Estimates from a network trained on simulations for materials that may not exist (not simulated directly).

hexagonal In3NiSc3Ge2 (space group P-62m) by ML-DFT-r2SCAN => unscreened plasma energy of free electrons 3.14 eV